Estimated by a model fitted to DFT

According to surrogate HSE, the In–vacancy complex (In$_{\mathrm{Ge}}$–V$_{\mathrm{Ge}}$) in alpha-quartz germanium oxide [P3$_{1}$21, No. 152] has a pairing energy ((In$_{\mathrm{Ge}}$–V$_{\mathrm{Ge}}$)[−] formed from In$_{\mathrm{Ge}}$[−] + V$_{\mathrm{Ge}}$[0], > 0 is attractive) of 1.28 eV.

At the ML-estimated HSE level, interstitial As (As$_{\mathrm{i}}$) diffusion in rock salt magnesia (q=+1) shows a migration barrier of 0.76 eV.

According to ML-predicted HSE, the F–P complex (F$_{\mathrm{O}}$–P$_{\mathrm{O}}$) in polar orthorhombic hafnium dioxide [Pca2$_{1}$, No. 29] has a pairing energy ((F$_{\mathrm{O}}$–P$_{\mathrm{O}}$)[4+] formed from F$_{\mathrm{O}}$[+] + P$_{\mathrm{O}}$[3+], > 0 is attractive) of -0.23 eV.

According to surrogate HSE, Ge on Ga's site next to Ti on Ga's site in zinc-blende GaP [F-43m] has a pairing energy (neutral pair from neutral constituents, > 0 is attractive) of 0.73 eV.

According to ML-estimated HSE, the Sn–K complex (Sn$_{\mathrm{Ga}}$–K$_{\mathrm{i}}$) in alpha-gallium(III) nitride has a pairing energy (Fermi level at the valence band maximum, > 0 is attractive) of -0.45 eV.

At the ML-estimated HSE level, Al on In's site next to Cu on In's site in zinc-blende InP [F-43m] shows a pairing energy (Fermi level at the valence band maximum, > 0 is attractive) of 0.05 eV.

According to ML-predicted r²SCAN, O-vacancy-assisted migration of O-site S in tetragonal zirconium oxide (q=-2) has a migration barrier of 3.07 eV.

At the ML-estimated r²SCAN level, interstitial Co (Co$_{\mathrm{i}}$) diffusion in zircon-type hafnium orthosilicate (q=+2) shows a migration barrier of 0.57 eV.

At the ML-estimated HSE level, the F–P complex (F$_{\mathrm{O}}$–P$_{\mathrm{O}}$) in cubic scandium(III) oxide (remark: shallow levels aren't counted) shows a trap level E$_{t}$ − E$_{v}$ (6+/4+) of 1.86 eV.

According to estimated HSE, As on O's site next to As on Sn's site in rutile SnO2 [P42/mnm] (remark: shallow levels aren't counted) has a trap level E$_{t}$ − E$_{v}$ (+/0) of 1.74 eV.

According to ML-predicted r²SCAN, Ge-vacancy-assisted migration of Ge-site Mo in diamond-cubic germanium (q=+1) has a migration barrier of 1.54 eV.

According to ML-estimated HSE, the La–N complex (La$_{\mathrm{Zr}}$–N$_{\mathrm{i}}$) in hafnium zirconate [Pc, No. 7] (an ordered alloy) has a pairing energy ((La$_{\mathrm{Zr}}$–N$_{\mathrm{i}}$)[4+] formed from La$_{\mathrm{Zr}}$[−] + N$_{\mathrm{i}}$[5+], > 0 is attractive) of 1.27 eV.